# Properties predicted by machine learning for real and hypothetical materials (not calculations)

Q: What does an ML model of a learned potential give for non-crystalline AlYTaOx (Al:Y:Ta = 52:25:23)?
A: The density is 5.07 g/cm³.

Q: What does ML-r2SCAN+rVV10 give for a neutral Mg-site vacancy in MgBe₃S₄ in No. 215 (Mg-rich chemical potentials)?
A: The formation energy is 5.76 eV.

Q: What does ML-DFT-r2SCAN give for amorphous SiO2/HfO2 with an oxide layer of 75% Ta and 25% Lu (remark: a learned potential made the glass; this method failed a lab check; the HfO2 is largely crystalline)?
A: The threshold shift is -0.084 V.

Task: estimate the ML-DFT-r2SCAN result for the TiWSi(131) surface in No. 63.
Answer: surface energy 2.55 J/m2

Task: estimate the ML model of a dielectric-dependent hybrid with spin–orbit coupling result for AgNbO3/KNbO3 on AgTa0.25Nb0.75O3(001) (remark: this method failed a lab check).
Answer: electron barrier from the first layer into the second -0.06 eV

Q: What does ML-DFT-r2SCAN give for the Li₂Ca₂Si₂O₇(11-20) surface in No. 178?
A: The ionization energy is 4.94 eV.

Task: estimate the ML-r2SCAN+rVV10 result for Li₂Na₄CaBr₈ in No. 12.
Answer: bulk modulus 22.7 GPa

Q: What does ML-DFT-r2SCAN give for the Zr₂WTa₃(01-15) surface in No. 148?
A: The surface energy is 2.35 J/m2.

Q: What does ML-DFT-HSE06 give for the (0001) surface of BSe in P63/mmc (from the bulk band edges)?
A: The ionization energy is 5.39 eV.

Q: What does ML-DFT-r2SCAN give for a neutral B vacancy in TmNiB4 in Pbam (B-rich)?
A: The formation energy is 1.55 eV.

Task: estimate the ML-DFT-r2SCAN result for an isolated Mg solute atom in alpha-Cr.
Answer: heat of solution from its element 1.29 eV

Task: estimate the ML-r2SCAN+rVV10 result for Ta₂S in bilayer form (remark: this method failed a lab check).
Answer: work of separation 0.622 J/m²

Q: What does ML-r2SCAN+rVV10 with HSE06 band edges give for c-BN(110) covered by cubic NaBr(100)?
A: The valence offset (film less substrate) is 0.96 eV.

Q: What does ML-DFT-r2SCAN give for non-crystalline ZnSnGeInOx (Zn:Sn:Ge:In = 56:17:16:11) (remark: a learned potential made the glass)?
A: The static dielectric constant is 13.2.

Task: estimate the ML-DFT-r2SCAN result for a-W–Al–Ge (76 at.% W, 8 at.% Al and 16 at.% Ge) (remark: a learned potential made the glass).
Answer: density 15.79 g/cm³

Q: What does ML-DFT-HSE06 give for Pm on Ba's site in BaAu2O4 in I41/a (remark: further charges may be stable; 4f levels left out)?
A: The transition level above valence band (+1/0) is 2.50 eV.